Estimated by a model fitted to DFT

- diamond cubic Si in Fd-3m, Pd on the Si site next to a S atom occupying a Si site: ML-predicted HSE06 E_B (neutral) 1.77 eV